Neural-network predictions for materials that may not exist:

At the ML-r²SCAN+rVV10 level, the (11-1) Rb2Tb2Zn2Te3Se3 surface [C2/c, monoclinic] shows a surface energy of 0.45 J/m2.

According to ML-r2SCAN, amorphous 92.5HfO2·7.5Y2O3 (remark: a learned potential made the glass) has a static dielectric constant of 19.2.

At the ML-r2SCAN level, Sr2MgPt [Cmcm] shows a bulk modulus of 31.3 GPa.

According to ML-r2SCAN, KLi3PbO4 [P-1, triclinic] has a hole mass of 5.2 m_e.

At the ML-r2SCAN level, the (100) PtCu2Au8 surface [C2/m, monoclinic] shows a surface energy of 1.08 J/m2.

According to an ML model of a learned potential, amorphous 34.2Sc2O3·33.6MgO·32.2SiO2 has a density of 3.32 g/cm³.

According to ML-HSE06 with spin–orbit coupling, the In0.1875Ga0.8125As–MgS0.875Se0.125 heterointerface (substrate: Al0.9375Ga0.0625P(001)) (remark: this method failed a lab check) has a hole barrier from the first layer into the second of 2.45 eV.

At the ML-r2SCAN level, NdPt2Si2 [P4/nmm, tetragonal] shows a bulk modulus of 162 GPa.